Calculated results with some random noise added

approximate HSE06 gives a vacancy of O next to interstitial H in alpha-Al2O3 in R-3c (remark: the atom fills the vacancy) an E(+/−) - E_VBM of 6.88 eV.

approximate HSE06 gives the (Ga_Si–Te_Si) defect complex in elemental silicon (Si) a pair binding energy for neutral pair from neutral constituents (positive means attraction) of 2.06 eV.

approximate HSE06 gives Na on Ca's site next to a vacancy of F in CaF2 in Fm-3m a pair binding energy for Na_Ca^- + V_F^- ⇌ (Na_Ca-V_F)^2- (positive means attraction) of -0.53 eV.

approximate HSE06 predicts that the (Y_Zr–V_O) defect complex in hafnium zirconate (HfZrO4) in #7 (ordered mixed crystal) has an E(+/0) - E_VBM of 3.58 eV.

approximate HSE06 predicts that interstitial tungsten diffusion in β-gallium sesquioxide (q=+6) (remark: r2SCAN's barrier changed by +0.30 eV from the smaller supercell to the larger, so it may not be converged in the cell's size; The r2SCAN search in 90 sites also met a path whose top is at only about 1.7 eV) has a [0 1 0] migration barrier of 2.31 eV.

approximate HSE06 predicts that the (V_C–H_i) defect complex in carbon (C) in #227 has an E(−/2−) - E_VBM of 4.78 eV.

approximate HSE06 predicts that the (F_O–N_O) defect complex in argutite (germanium(IV) oxide) has a pair binding energy for F_O^+ + N_O^0 ⇌ (F_O-N_O)^+ (positive means attraction) of 0.35 eV.

approximate HSE06 gives Ga on As's site next to interstitial Li in zinc-blende GaAs in F-43m an E(0/−) - E_VBM of 1.09 eV.

approximate HSE06 gives the (Be_Al–Ca_Al) defect complex in aluminium nitride (AlN) a pair binding energy for Be_Al^- + Ca_Al^0 ⇌ (Be_Al-Ca_Al)^- (positive means attraction) of 0.77 eV.

approximate HSE06 predicts that the (Ge_Si–O_N) defect complex in beta-trisilicon tetranitride has a pair binding energy for E_F at the VBM (positive means attraction) of 0.01 eV.

approximate HSE06 gives La on Zr's site next to interstitial F in monoclinic ZrO2 in P21/c (remark: La_Zr–F_i(+1) can rearrange into a lower defect; the host may rearrange around La_Zr–F_i(+1); a lower state of La_Zr–F_i(+1) may be missing; the host may rearrange around La_Zr–F_i(0)) an E(+/0) - E_VBM of 0.67 eV.

approximate HSE06 gives the (C_Si–C_Si) defect complex in 3C-carborundum in #216 a pair binding energy for C_Si^0 + C_Si^0 ⇌ (C_Si-C_Si)^0 (positive means attraction) of -0.14 eV.

approximate HSE06 predicts that Mg on Hf's site next to interstitial Li in monoclinic HfO2 in P21/c (remark: at or just beyond a band edge in HSE06) has an E(−/2−) - E_VBM of 5.42 eV.

approximate r2SCAN gives Au migration by the interstitial mechanism in SiO2 in P3221 (α-quartz, charge +1) a [0 0 1] migration barrier of 0.74 eV.

approximate r2SCAN predicts that interstitial copper diffusion in germanium (Ge) (q=+1) (remark: The lowest form's or the saddle's largest moves, in the smaller cell and then in HSE06, add up to over 0.8 Å, so HSE06's value is less sure) has a barrier to long-range migration in three dimensions of 0.5 eV.

approximate r2SCAN gives the gallium–vacancy pair moving on the magnesium sublattice in magnesium monoxide (MgO) (q=-1) a barrier to long-range migration in three dimensions of 1.93 eV.

approximate HSE06 predicts that the (F_O–O_i) defect complex in bixbyite yttrium sesquioxide (remark: the host may rearrange around F_O–O_i(+2); the host may rearrange around F_O–O_i(+1)) has an E(2+/+) - E_VBM of 0.94 eV.

approximate HSE06 predicts that the (Zr_La–O_i) defect complex in A-lanthanum sesquioxide (remark: a level of Zr_La(0) may be missing) has a pair binding energy for neutral pair from neutral constituents (positive means attraction) of 2.52 eV.

approximate HSE06 gives the (B_Si–Sb_Si) defect complex in zinc-blende SiGe in #216 (ordered mixed crystal) (remark: B_Si(-1) can rearrange into a lower defect) a pair binding energy for neutral pair from neutral constituents (positive means attraction) of 1.88 eV.

approximate HSE06 gives the (C_Ga–In_Ga) defect complex in gallium mononitride (GaN) an E(2+/+) - E_VBM of 0.48 eV.

approximate r2SCAN gives interstitial beryllium diffusion in bixbyite scandium sesquioxide (q=+2) a barrier to long-range migration in three dimensions of 1.34 eV.

approximate HSE06 predicts that the (N_B–V_B) defect complex in hexagonal boron nitride (remark: N_B–v_B(+2) may not be converged; N_B(+2) may not be converged; v_B can rearrange into a lower defect) has a pair binding energy for N_B^2+ + V_B^0 ⇌ (N_B-V_B)^2+ (positive means attraction) of 4.41 eV.

approximate HSE06 predicts that V_B in cubic boron monoarsenide has an E(2−/3−) - E_VBM of 1.48 eV.

approximate r2SCAN predicts that the indium–vacancy pair moving on the cadmium sublattice in cadmium(II) telluride (CdTe) (q=-1) has a barrier to long-range migration in three dimensions of 1.29 eV.